At the ML-r2SCAN+rVV10 level, a (100)-oriented surface of TaBa$_3$Sb$_3$ in P2$_1$/c, monoclinic (from the bulk band edges) shows an ionisation energy of 3.3 eV.
According to ML-DFT-HSE06, a (100)-oriented surface of RaMgO$_2$ in Pna2$_1$, orthorhombic (from the bulk band edges) has an ionisation energy of 4.8 eV.
At the ML-DFT-r2SCAN level, a (011)-oriented surface of BaN$_6$ in Fddd, orthorhombic (from the bulk band edges) shows an ionisation energy of 6.5 eV.
At the ML-r2SCAN+rVV10 level, the (10-17) surface of SnSe2 in R-3m (from the bulk band edges) shows an ionisation energy of 6.2 eV.
According to ML-r2SCAN+rVV10, a (11$\bar{2}$0)-oriented surface of MgSe in P6$_3$mc, hexagonal (from the bulk band edges) has an ionisation energy of 6.6 eV.
According to ML-DFT-HSE06, a (110)-oriented surface of PrBS$_3$ in Pna2$_1$, orthorhombic (from the bulk band edges) (remark: 4f levels left out) has an ionisation energy of 6.8 eV.
At the ML-DFT-HSE06 level, a (001)-oriented surface of In$_3$CuP$_2$S$_2$ in P$\bar{4}$m2, tetragonal (from the bulk band edges) shows an ionisation energy of 5.7 eV.
According to ML-DFT-r2SCAN, a (100)-oriented surface of Hf$_2$Ga$_2$O$_7$ in Fd$\bar{3}$m, cubic (from the bulk band edges) has an ionisation energy of 6.6 eV.
According to ML-r2SCAN+rVV10, a (101)-oriented surface of Cs$_2$Rb$_2$SiP$_4$Os in Imm2, orthorhombic (from the bulk band edges) has an ionisation energy of 2.5 eV.
According to ML-DFT-HSE06, a (001)-oriented surface of Ni$_2$BaSiSe$_4$ in I222, orthorhombic (from the bulk band edges) has an ionisation energy of 4.8 eV.
At the ML-r2SCAN+U level, a (100)-oriented surface of V$_2$Cr$_2$OF$_6$ in Fd$\bar{3}$m, cubic (from the bulk band edges) shows an ionisation energy of 3.8 eV.
According to ML-r2SCAN+U, the (11-23) surface of Ba2NaLi3U2F16 in R-3 (from the bulk band edges) has an ionisation energy of 5.5 eV.
At the ML-DFT-HSE06 level, a (010)-oriented surface of TiVO$_7$N in Pcca, orthorhombic (from the bulk band edges) shows an ionisation energy of 9.3 eV.
At the ML-DFT-r2SCAN level, a (010)-oriented surface of Pt$_{15}$MnSe$_{16}$ in Fmm2, orthorhombic (from the bulk band edges) shows an ionisation energy of 5.7 eV.
According to ML-DFT-HSE06, the (102) surface of SrZn3Se4 in I-42m (from the bulk band edges) has an ionisation energy of 5.7 eV.
According to ML-DFT-HSE06, a (001)-oriented surface of HfPbK$_2$Te$_4$ in P2/m, monoclinic (from the bulk band edges) has an ionisation energy of 2.3 eV.